These calculated values have been blurred a little, so none is exact

## polar orthorhombic HfO2 (Pca21), Al on Hf's site next to Sr on Hf's site
approximate HSE06 results
remark: the host may rearrange around Al_Hf–Sr_Hf(+3); the host may rearrange around Al_Hf(+1); the host may rearrange around Sr_Hf(+2)
binding energy (positive if they attract) (Fermi level at the host's own trapped hole's level): 0.88 eV